Values estimated by a neural network.

a-AlSiLaOx (Al:Si:La = 74:13:13)
functional: ML-r2SCAN meta-GGA
remark: a learned potential made the glass
zero-frequency dielectric constant: 10.0